Values estimated by a neural network for real and hypothetical materials:

* ordered GeSe0.5Te0.5 (space group #11): ML-r2SCAN+rVV10 (remark: without LO-TO splitting) highest zone-center phonon 204 cm⁻¹
* β-Ga2O3–β-AlGa0.75In0.25O3 heterointerface, strained to β-Al1.5Ga0.5O3 (001): an ML model of a dielectric-dependent hybrid + SOC (remark: this method failed a lab check) hole barrier from the first layer into the second 0.07 eV
* film of Mo5Si3 on Ge(001): ML-r²SCAN interface energy 1.53 J/m²
* La2O5Sn (space group #137): ML-r²SCAN formation energy -3.01 eV per atom